A fitted model's guesses for possibly hypothetical materials (not calculations):

crystal  space group  case  method  remark  result
NiSi2(110) contact to ML WSi2N4  -  -  ML-r2SCAN+rVV10 with HSE06 band edges  this method failed a lab check  ΦBn 1.58 eV
Ti3Au/ZrO2 gate stack  -  -  ML-r2SCAN  a learned potential made the glass  work of adhesion Wad for rigid separation 3.84 J/m^2
amorphous SiO2/HfO2 stack with an oxide layer whose cations are 75% germanium and 25% sodium  -  -  ML-r2SCAN  a learned potential made the glass; this method failed a lab check; the HfO2 is largely crystalline  ΔVt -0.555 V
AuTc/Al2O3 gate stack  -  -  ML-r2SCAN  a learned potential made the glass  work of adhesion Wad for rigid separation 0.62 J/m^2
V4As3 on a Ge(001) substrate  -  -  ML-r2SCAN with HSE06 band edges  this method failed a lab check  ΦBn 0.67 eV
Cr3Si on a GaSb(110) substrate  -  -  ML-r2SCAN  -  interface energy 2.00 J/m^2
TiMnGa5Co3Ni  #64  -  ML-r2SCAN  -  formation enthalpy -0.29 eV/atom
CaMg2Tc3P8Se4  #1  -  ML-r2SCAN  -  bare plasma frequency ωpl 1.20 eV
InSb  #186  Pd on the In site  an ML model of the study of a defect (r2SCAN+rVV10, against HSE06's band edges)  further charges may be stable  defect formation energy E_f (EF at midgap, most favorable chemical potentials) 2.06 eV
Sr2BC(10-1) surface  #12  -  ML-r2SCAN  -  γ_surf 0.44 J/m^2
Nd4Hf3NbAlSe11(111) surface  #216  -  ML-r2SCAN  -  WF 3.90 eV
Ta(110)/CeO2(111) (fluorite type)  -  -  ML-r2SCAN+rVV10 with HSE06 band edges  -  ΦBn 0.65 eV
PrSmS3  #62  -  ML-r2SCAN+rVV10  -  hole mass 0.76 m0
Al14Si3N18  P3m1  -  ML-r2SCAN  -  formation enthalpy -1.51 eV/atom
YScO3(100) with a HfN(100) overlayer  -  -  ML-r2SCAN+rVV10  this method failed a lab check  ideal work of separation 1.92 J/m^2
YAu2Zn  #166  -  ML-r2SCAN  -  bare plasma frequency ωpl 6.06 eV
Na(110) on Li2CO3(001) (zabuyelite structure)  -  -  ML-r2SCAN+rVV10 with HSE06 band edges  -  ΦBn 1.70 eV
ZrSnSe  #129  paired Sn-on-Se and Se-on-Sn antisites, charge: 0  ML-r2SCAN+rVV10  -  formation energy of a pair of neighbouring anti-site defects 2.36 eV
Fe4NiSn2  #166  -  ML-r2SCAN  -  formation enthalpy 0.07 eV/atom
KLi2BO3  #1  -  ML-r2SCAN  -  G 26.6 GPa
NiSn2(BO3)2  #12  -  ML-r2SCAN+U+rVV10  without LO-TO splitting  highest Γ-point phonon frequency 1314 cm⁻¹
aluminum lanthanum hafnium niobium oxide glass (La/(Al+La+Hf+Nb) = 0.3, Hf/(Al+La+Hf+Nb) = 0.27, Nb/(Al+La+Hf+Nb) = 0.09)  -  -  ML-r2SCAN with HSE06's shift  a learned potential made the glass; this method failed a lab check  estimated Tauc optical gap 4.77 eV
Sb(0001)/Li2O(110) (antifluorite type)  -  -  ML-r2SCAN+rVV10 with HSE06 band edges  -  ΦBn 4.51 eV
Sr2MnInS5(310) surface  #36  -  ML-r2SCAN  -  WF 4.93 eV